Properties predicted by machine learning for possibly hypothetical materials (not first-principles results)

- Nb/Cd$_2$SeTe (110) contact: ML-DFT-r2SCAN energy per unit interface area 0.44 J m-2
- Sb/AlGaAs$_2$ (001) contact: ML-DFT-r2SCAN energy per unit interface area 0.67 J m-2
- Mo$_3$Si/Ga$_2$AsP (001) contact: ML-DFT-r2SCAN energy per unit interface area 1.39 J m-2
- Ru$_2$Si/Ga$_2$AsSb (110) contact: ML-DFT-r2SCAN energy per unit interface area 0.82 J m-2
- NbAl$_3$/Ge (001) contact: ML-DFT-r2SCAN energy per unit interface area 1.28 J m-2
- TiPt$_3$/AlGaSb$_2$ (001) contact: ML-DFT-r2SCAN energy per unit interface area 0.16 J m-2
- MgCu$_2$/6H-SiC (000-1) contact: ML-DFT-r2SCAN energy per unit interface area 1.59 J m-2
- Ca/Ga$_2$AsSb (110) contact: ML-DFT-r2SCAN energy per unit interface area -2.99 J m-2
- Ti3Sb on SiGe(001): ML-DFT-r2SCAN energy per unit interface area 0.15 J m-2
- Ni/InGaP$_2$ (001) contact: ML-DFT-r2SCAN energy per unit interface area -0.17 J m-2
- Tm on ZnO(10-10): ML-DFT-r2SCAN energy per unit interface area -7.10 J m-2
- HfB$_2$/Cd$_2$SeTe (110) contact: ML-DFT-r2SCAN energy per unit interface area 1.66 J m-2
- TiSb$_2$/CdSe (0001) contact: ML-DFT-r2SCAN energy per unit interface area 0.31 J m-2
- NbRh$_3$/AlN (10-10) contact: ML-DFT-r2SCAN energy per unit interface area 2.49 J m-2
- GdB6 on 6H-SiC(000-1): ML-DFT-r2SCAN energy per unit interface area 2.21 J m-2
- AuSn/AlGaN$_2$ (000-1) contact: ML-DFT-r2SCAN energy per unit interface area 1.75 J m-2
- NiGa/GaN (0001) contact: ML-DFT-r2SCAN energy per unit interface area 1.42 J m-2
- ZrB$_{12}$/GaAs (001) contact: ML-DFT-r2SCAN energy per unit interface area 1.57 J m-2
- MoP/Ga$_2$AsP (001) contact: ML-DFT-r2SCAN energy per unit interface area 1.44 J m-2
- Nb$_3$In/ZnS (110) contact: ML-DFT-r2SCAN energy per unit interface area 0.48 J m-2
- Ti$_5$Sn$_3$/AlGaAs$_2$ (001) contact: ML-DFT-r2SCAN energy per unit interface area 0.06 J m-2
- YGe on InGaAs2(110): ML-DFT-r2SCAN energy per unit interface area -0.36 J m-2
- PdGe/Ge (110) contact: ML-DFT-r2SCAN energy per unit interface area 0.88 J m-2
- LaC$_2$/AlGaN$_2$ (0001) contact: ML-DFT-r2SCAN energy per unit interface area 0.65 J m-2